# Surrogate-model predictions for known or invented materials (not calculations)

With ML-r²SCAN, we obtain for K3RuRh4O15 in Im-3m an energy change from FM to the most stable non-FM ordering of 1 meV per magnetic atom.